README: all listed values are machine-learned estimates of what the stated method would give and should not be cited as calculations or measurements. Some random noise has been added.

Next is substitutional Sr on the Si site and Sr substituting for Si on neighbouring sites in Si (Fd-3m), where ML-HSE06 puts the pair binding energy (energy of the isolated neutral defects minus that of the neutral pair) at 2.2 eV.
The capture energy (drop in energy on adding one neutral interstitial to the neutral cluster) obtained with ML-HSE06 for germanium containing Cu at an interstitial site attached to a dopant-vacancy complex of composition NV is 3.44 eV.
For reference, the ML-HSE06 total neutral-cluster binding energy for the Ge2C2V cluster in Si is about 1.9 eV.
With exchange and correlation described by ML-HSE06, the defect binding energy (pair and separate parts all uncharged, positive means bound) for Ru at a site normally held by Si next to interstitial H in SiGe, ordered as zinc blende (the real alloy is random) is about 1.7 eV.
According to ML-HSE06, the neutral-pair binding energy (positive when the pair is more stable than its separate neutral parts) for a complex of a single As atom replacing Ge and the Au interstitial at nearest-neighbour separation in germanium equals 0.5 eV.
The ML-HSE06 functional places the binding energy (energy released when two neutral defects form a neutral pair) for a complex of one Zr atom in place of a host Si atom and Zr substituting for Si at nearest-neighbour separation in SiGe (F-43m) at 0.2 eV.
The ML-HSE06 pair binding strength (energy by which the neutral pair lies below its separate neutral constituents) for the nearest-neighbour pair of the Zn_i defect and the Nb interstitial in silicon is about 0.9 eV.
The binding energy (energy released when two neutral defects form a neutral pair) for a pair of adjacent defects in silicon comprising Ag occupying one Si site and a vacant lattice site, according to ML-HSE06, is 2.0 eV.
